* ZrBe$_{2}$F$_{8}$ (space group No. 12): ML-r2SCAN+rVV10 splitting of the top two valence bands 0.01 eV